# Neural-network predictions for possibly hypothetical materials (not first-principles results)

Crystal & Symmetry & System & Functional & Remark & Result \\
\hline
Ti2SbN & No. 194 & - & ML-r²SCAN & - & plasma frequency 4.62 eV \\
Ga2VO4(AsO4) & No. 38 & - & ML-r²SCAN & - & formation energy per atom -1.96 eV atom⁻¹ \\
Ra4Pt2HfTiO12 & No. 5 & - & ML-r²SCAN+rVV10 & - & formation energy per atom -2.64 eV atom⁻¹ \\
Zr3Ga2 contact on CdSe(0001) & - & - & ML-r²SCAN & - & interfacial energy -0.69 J/m2 \\
monolayer ZrS2 on TiN(100) & - & - & ML-r²SCAN+rVV10 with HSE06 band edges & this method failed a lab check & Schottky barrier to the conduction band 0.28 eV \\
La2MgPd2 & No. 127 & - & ML-GGA-PBEsol & - & room-temperature resistivity 56 μΩ cm \\
KHoS2(10-11) [R-3m]/TiO2(100) [P4_2/mnm] heterojunction & - & - & ML-r²SCAN+rVV10 with HSE06 band edges & 4f levels left out & valence band discontinuity ΔEv (positive if higher in KHoS2) 1.93 eV \\
CsBiO(SO4) & No. 2 & - & ML-r²SCAN+U and HSE06 & - & ε∞ 2.89 \\
AsP2Ru3 & Pca21 & (001) surface & ML-r²SCAN & - & E_ads of NH3 (r2SCAN) -0.91 eV \\
amorphous aluminum germanium oxynitride (Ge/(Al+Ge) = 0.36, N/(N+O) = 0.12) & - & - & ML-r²SCAN & a learned potential made the glass & ΔE_form -2.51 eV atom⁻¹ \\
TiTa2Cr6 & I41/amd & - & ML-r²SCAN & - & predicted energy gap 0.00 eV \\
Ni9O13 & C2/m & - & ML-r²SCAN+U & - & predicted energy gap 0.64 eV \\
CoAlO3 & No. 12 & - & ML-r²SCAN & - & formation energy per atom -2.25 eV atom⁻¹ \\
a-Ag0.3As0.23Se0.47 & - & - & ML-r²SCAN+rVV10 & a learned potential made the glass & Young's modulus 29.7 GPa \\
BaBe2(PO4)2 & P-3m1 & - & ML-r²SCAN0 & - & predicted energy gap 7.71 eV \\
CaRu2B2 & Fddd & (100) surface & ML-r²SCAN & - & WF 3.78 eV \\
LaC6 & No. 194 & - & ML-r²SCAN & - & predicted energy gap 0.00 eV \\
NiPt12Zn3 & No. 123 & - & ML-r²SCAN & - & plasma frequency 4.70 eV \\
Cs2MgHgCl6 & Fm-3m & (211) surface & ML-r²SCAN+rVV10 & - & E_surf 0.34 J/m2 \\
CaAg2Sn & No. 225 & - & ML-r²SCAN & - & B0 64 GPa \\
β-Al1.25In0.25Ga0.5O3/β-Al1.25In0.5Ga0.25O3 on β-AlIn0.25Ga0.75O3(001) & - & - & an ML model of a dielectric-dependent hybrid + spin-orbit coupling & this method failed a lab check & valence band discontinuity ΔEv (positive if higher in β-Al1.25In0.25Ga0.5O3) -0.14 eV \\
CoYMoO6 & No. 4 & - & ML-r²SCAN+U & - & formation energy per atom -2.32 eV atom⁻¹ \\
Au(111)/KCl(001) stack & - & - & ML-r²SCAN+rVV10 with HSE06 band edges & - & Schottky barrier to the conduction band 3.75 eV \\
YSbO4 & No. 13 & - & ML-r²SCANh & without LO-TO splitting & ω_max(Γ) 765 cm-1 \\
Li2RaSn2Se4 & No. 160 & - & ML-r²SCANh & - & ε∞ 8.01 \\
amorphous Ge42Te33S25 & - & - & ML-r²SCAN+rVV10 & a learned potential made the glass & mass per unit volume 4.60 g cm⁻³ \\
Rb3BiSbAu2F15 & No. 1 & - & ML-r²SCAN & - & me* 10.9 m_e \\
Fr3Hf2Sb3 & No. 62 & - & ML-r²SCAN+rVV10 & - & B0 17.4 GPa \\
WB26N27 & No. 8 & - & ML-r²SCAN+rVV10 & - & me* 2.8 m_e \\
Ca2Sb2O7 & Pm & - & ML-HSE & without LO-TO splitting & ω_max(Γ) 827 cm-1 \\
La3PSe2 & No. 164 & - & ML-r²SCAN+rVV10 & - & predicted energy gap 0.00 eV \\
NaCaBiMoO6 & P21 & (001) surface & ML-r²SCAN & - & IP 5.56 eV \\